Estimated by a model fitted to DFT

formula; space group; system; theory; remark; result
cubic In2O3; -; 1NN complex of S occupying one O site with the N-on-O substitution; surrogate HSE06; -; binding energy with pair and constituents neutral 0.49 eV
germanium; -; complex of Bi on the Ge sublattice and the Li_i defect at nearest-neighbour separation; estimated HSE06; -; binding energy (positive if they attract) (Fermi level at mid-gap) -0.28 eV
cubic BAs; F-43m; V_As-K_i complex; ML-HSE06; -; binding energy of the +1 complex 1.28 eV
Hf0.5Zr0.5O2 in hafnia's polar orthorhombic form, with Hf and Zr in alternate (001) planes; -; 1NN complex of substitutional Sr on the Hf site with Mn on the Zr sublattice; ML-HSE06; shallow levels aren't counted; ε(-1/-2) referenced to the valence band edge 1.48 eV
sphalerite ZnSe; -; substitutional Mg on the Zn sublattice paired with an O atom at an interstitial site; ML-predicted HSE06; -; binding energy when E_F lies at the valence band's top 0.24 eV
θ-Al2O3; -; nearest-neighbour pair of the Cu_i defect and the Mn-on-Al substitution; ML-estimated HSE06; -; binding energy (positive if they attract) (Mn_Al(+1) + Cu_i(+2) → Mn_Al–Cu_i(+3)) -0.66 eV
Si-I; -; Ag on the Si site paired with a Pt atom occupying a Si site; ML-predicted HSE06; shallow levels aren't counted; position of the 0/-1 level above the VBM 0.62 eV
4H-SiC; P63mc; C_Si substitution next to palladium replacing a silicon atom; estimated HSE06; -; fixed-charge binding energy for C_Si(0) + Pd_Si(-1) → C_Si–Pd_Si(-1) 0.3 eV
hafnon, HfSiO4; -; complex of a Sr atom occupying a Hf site and Zn in place of one Si atom; ML-predicted HSE06; -; association energy for Sr_Hf(-2) + Zn_Si(-1) → Sr_Hf–Zn_Si(-3) -0.36 eV
SiGe, ordered as zinc blende (the real alloy is random); -; Au_Ge-H_i pair; surrogate HSE06; -; E_B (neutral) 1.44 eV
β-Ga2O3; -; N_O-F_i complex; surrogate HSE06; -; pair binding energy for a Fermi level at mid-gap 0.63 eV
wurtzite AlN; P63mc; sodium atom at an interstitial site beside substitutional hafnium on the aluminum sublattice; surrogate HSE06; -; complex binding energy, Hf_Al(+1) + Na_i(+1) → Hf_Al–Na_i(+2) -0.41 eV
monoclinic HfO2; -; complex of the Be_i defect and one C atom in place of a host Hf atom at nearest-neighbour separation; ML-estimated HSE06; shallow levels aren't counted; E(+3/+2) − E_VBM 0.1 eV
wurtzite ZnO; -; Si interstitial carrying total charge 0; ML-estimated r2SCAN; -; migration energy 0.96 eV
wurtzite GaN; -; Mn_Ga substitution paired with zinc at a gallium site; surrogate HSE06; -; equilibrium binding energy at the conduction band's bottom -0.48 eV
rutile TiO2; -; complex of the Zr-on-Ti substitution and Ga occupying one Ti site at nearest-neighbour separation; surrogate HSE06; shallow levels aren't counted; distance of the 0/-1 level below the conduction band 3.04 eV
ZnTe; -; O on Te moving with a neighbouring V_Te carrying total charge 0, zinc-blende; surrogate r2SCAN; -; migration barrier 2 eV
Y2O3; Ia-3; interstitial As with charge +1, bixbyite; ML-estimated r2SCAN; -; diffusion barrier 1.2 eV
β-Si3N4; -; single Zr atom replacing Si immediately neighbouring substitutional B on the Si site; ML-HSE06; shallow levels aren't counted; 0/-1 charge-state transition energy above the VBM 0.91 eV
zinc-blende GaAs; -; nearest-neighbor pair of a Zn_Ga substitution and Ti substituting for Ga; ML-HSE06; shallow levels aren't counted; ε(0/-1) − E_V 0.97 eV
monoclinic ZrO2; P21/c; Ba on the Zr sublattice directly beside interstitial Co; surrogate HSE06; -; complex binding energy for total charge -1 0.75 eV
CaF2; Fm-3m; Pd_int, q = +2, fluorite-type; ML-estimated r2SCAN; -; rate-limiting migration barrier 2.03 eV
C; -; S_i in charge state +1, diamond-cubic; estimated r2SCAN; -; long-range migration barrier 2.25 eV
rhombohedral LaAlO3; -; nearest-neighbour configuration of Ga at a site normally held by La and a single O atom replacing La; estimated HSE06; shallow levels aren't counted; -5/-6 level, VBM-referenced 5.13 eV
InGaZnO4; P2/m; single Re atom replacing Zn and Zn on the Ga sublattice on neighbouring sites, an ordered alloy; estimated HSE06; -; binding energy with the Fermi level at the valence band's top 0.65 eV
tetragonal rutile SnO2; -; Ga at a Sn site paired with P on the O site; estimated HSE06; shallow levels aren't counted; +5/+4 charge-state transition energy above the VBM 0.31 eV
bulk hexagonal BN; -; Al on B's site next to interstitial F; ML-estimated HSE06; shallow levels aren't counted; (+1/-1) level measured from the valence band maximum 1.22 eV
hexagonal GeO2; -; B substituting for Ge and I occupying one O site on neighbouring sites; surrogate HSE06; shallow levels aren't counted; E(+3/+2) − E_VBM 0.43 eV
tetragonal SrTiO3; -; Be on Sr's site next to Hf on Sr's site; ML-estimated HSE06; -; binding energy of the complex formed via Be_Sr(0) + Hf_Sr(0) → Be_Sr–Hf_Sr(0) 0.17 eV
Si2N2O; -; interstitially diffusing W, q = 0, orthorhombic; ML-predicted r2SCAN; -; diffusion barrier 1.01 eV
C54 TiSi2; -; Ru(Si) diffusing via V(Si); surrogate r2SCAN; -; energy barrier for diffusion (excluding formation) 1.51 eV
molybdenite (MoS2); P63/mmc; N on S's site next to interstitial C; ML-estimated HSE06; -; binding energy (positive if they attract) (N_S(-1) + C_i(0) → N_S–C_i(-1)) 1.6 eV